Machine-learning estimates, not calculations

When the Si-N pair (Si_{As}–N_{i}) in GaAs (gallium arsenide) is calculated with ML-estimated HSE06 (remark: shallow levels aren't counted), the Ec − ε(-1/-2) is 0.13 eV.
When O on Zn's site next to Sc on In's site in InGaZnO4 (P2/m) (an ordered alloy) is calculated with ML-estimated HSE06, the binding energy (energy released on pairing) for Fermi energy at mid-gap is 0.23 eV.
When Ga on Al's site next to La on Al's site in theta-Al2O3 (C2/m) is calculated with ML-estimated HSE06, the binding energy (energy released on pairing) for Ga_{Al}^0 + La_{Al}^+2 → (Ga_{Al}-La_{Al})^+2 is 0.04 eV.
When the P-C pair (P_{Ge}–C_{i}) in zinc-blende GeSi (chemically ordered alloy) is calculated with estimated HSE06, the binding energy (energy released on pairing) for Fermi energy at the valence band edge is 0.37 eV.
We ran ML-predicted HSE06 on the As-Hf pair (As_{W}–Hf_{W}) in 2H-tungsten diselenide and found that its binding energy (energy released on pairing) for As_{W}^0 + Hf_{W}^-1 → (As_{W}-Hf_{W})^-1 is 0.62 eV.
When the Cr-Fe pair (Cr_{i}–Fe_{i}) in 4H-silicon carbide (P6_3mc, No. 186) is calculated with ML-predicted HSE06, the binding energy (energy released on pairing) for Cr_{i}^-1 + Fe_{i}^0 → (Cr_{i}-Fe_{i})^-1 is 0.87 eV.
When Hf on Zr's site next to interstitial O in HfZrO4 (Pc) (an ordered alloy) is calculated with estimated HSE06, the binding energy (energy released on pairing) for Fermi level at the host's own trapped hole's level is 0.1 eV.
We ran estimated HSE06 on the Ge-N pair (Ge_{In}–N_{i}) in bixbyite indium(III) oxide and found that its binding energy (energy released on pairing) for Ge_{In}^+1 + N_{i}^+2 → (Ge_{In}-N_{i})^+3 is -0.26 eV.
We ran ML-predicted HSE06 on the Ag-Pt pair (Ag_{Si}–Pt_{Si}) in Si (silicon) and found that its binding energy (energy released on pairing) for Ag_{Si}^0 + Pt_{Si}^0 → (Ag_{Si}-Pt_{Si})^0 is 1.54 eV.
We ran ML-estimated HSE06 on the Li-O pair (Li_{i}–O_{i}) in Ge (germanium) and found that its binding energy (energy released on pairing) for Li_{i}^+1 + O_{i}^0 → (Li_{i}-O_{i})^+1 is 0.38 eV.
When the Be-Ta pair (Be_{La}–Ta_{Al}) in rhombohedral LAO (R-3c, No. 167) is calculated with ML-predicted HSE06 (remark: shallow levels aren't counted), the ε(+3/+2) − Ev is 0.3 eV.
We ran ML-HSE06 on Pt migration by the vacancy mechanism in C (Fd-3m) (diamond-cubic, on C's site, paired with a vacancy of C, charge 0) and found that its migration barrier is 8.98 eV.
We ran ML-predicted HSE06 on As migration by the interstitial mechanism in WS2 (P63/mmc) (bulk 2H, charge +3) and found that its migration barrier is 1.45 eV.
When diffusion of the C_{Te}-V_{Te} complex in ZnTe (zinc telluride) (q=+2) is calculated with ML-predicted r²SCAN, the migration barrier is 1.62 eV.
When the Si-H pair (Si_{S}–H_{i}) in molybdenite (molybdenum disulphide) (P6_3/mmc, No. 194) is calculated with ML-predicted HSE06, the binding energy (energy released on pairing) for Si_{S}^-1 + H_{i}^0 → (Si_{S}-H_{i})^-1 is 1.95 eV.
When Pd_{i} migration in BeO (beryllium oxide) (P6_3mc, No. 186) (wurtzite, q=0) is calculated with ML-r²SCAN, the migration barrier is 0.75 eV.
When Cd on Zr's site next to Ti on Zr's site in monoclinic ZrO2 (P21/c) is calculated with ML-estimated HSE06, the binding energy (energy released on pairing) for Fermi energy at mid-gap is 0.29 eV.
We ran ML-estimated HSE06 on the Cl-Mo pair (Cl_{O}–Mo_{Si}) in Si2N2O (disilicon dinitride oxide) (Cmc2_1, No. 36) and found that its binding energy (energy released on pairing) for Fermi energy at the valence band edge is -1.04 eV.
When the F-Li pair (F_{O}–Li_{i}) in monoclinic hafnia (P2_1/c, No. 14) is calculated with ML-predicted HSE06, the binding energy (energy released on pairing) for F_{O}^+1 + Li_{i}^+1 → (F_{O}-Li_{i})^+2 is -0.19 eV.
We ran ML-HSE06 on the Ca-vacancy pair (Ca_{Ge}–V_{O}) in alpha-quartz germania (P3_121, No. 152) and found that its binding energy (energy released on pairing) for Fermi energy at mid-gap is 3.45 eV.
When the Sr-Zr pair (Sr_{Ga}–Zr_{Ga}) in GaN (gallium nitride) is calculated with ML-predicted HSE06, the binding energy (energy released on pairing) for Sr_{Ga}^0 + Zr_{Ga}^+1 → (Sr_{Ga}-Zr_{Ga})^+1 is 0.22 eV.
When the Ba-N pair (Ba_{Sn}–N_{O}) in rutile tin dioxide (P4_2/mnm, No. 136) is calculated with ML-predicted HSE06, the binding energy (energy released on pairing) for Ba_{Sn}^-2 + N_{O}^0 → (Ba_{Sn}-N_{O})^-2 is -0.16 eV.
We ran ML-HSE06 on the Be-Cu pair (Be_{i}–Cu_{i}) in ZnO (zinc oxide) (remark: shallow levels aren't counted) and found that its ε(+3/+1) − Ev is 2.28 eV.
When Ar_{i} migration in LiTaO3 (lithium tantalate) (R3c, No. 161) (rhombohedral, q=0) is calculated with ML-predicted r²SCAN, the migration barrier is 0.98 eV.
When F on Te's site next to Li on Cd's site in zinc-blende CdTe (F-43m) is calculated with surrogate HSE06, the binding energy (energy released on pairing) for F_{Te}^+1 + Li_{Cd}^-1 → (F_{Te}-Li_{Cd})^0 is 0.73 eV.
When the Cd-Mo pair (Cd_{In}–Mo_{Ga}) in CuAu-I ordered As2GaIn (chemically ordered alloy) is calculated with ML-estimated HSE06, the binding energy (energy released on pairing) for Fermi energy at the valence band edge is 0.27 eV.
We ran ML-estimated HSE06 on Ag on B's site next to a vacancy of B in cubic BAs (F-43m) (remark: shallow levels aren't counted) and found that its Ec − ε(-1/-2) is 0.65 eV.
When Mg on Ti's site next to Zn on Sr's site in tetragonal SrTiO3 (I4/mcm) is calculated with surrogate HSE06 (remark: shallow levels aren't counted), the ε(0/-2) − Ev is 0.86 eV.
When Cl_{i} migration in MgO (magnesium oxide) (q=-1) is calculated with estimated r²SCAN, the migration barrier is 1.46 eV.
We ran estimated HSE06 on B on Si's site next to C on Si's site in beta-Si3N4 (P63/m) (remark: shallow levels aren't counted) and found that its ε(0/-1) − Ev is 1.65 eV.
When diffusion of the Nb_{Ga}-V_{Ga} complex in GaSb (gallium antimonide) (q=+1) is calculated with ML-r²SCAN, the migration barrier is 1.79 eV.
We ran estimated HSE06 on the La-vacancy pair (La_{B}–V_{B}) in hexagonal boron nitride (remark: shallow levels aren't counted) and found that its ε(+2/+1) − Ev is 0.36 eV.